ML-estimated total thermal conductivity of InTeAs at 300 K: 0.019 W/(cm K)
We study Al$_2$TeSe$_2$, whose ML-estimated total thermal conductivity is 2.69 W/m·K.
By comparison, the ML-estimated room-temperature thermal conductivity of YbCuP is 0.0491 W/(cm K).
props['TbSbSe$_2$O']['ML-estimated total thermal conductivity'] = '2.00 W/(m K)'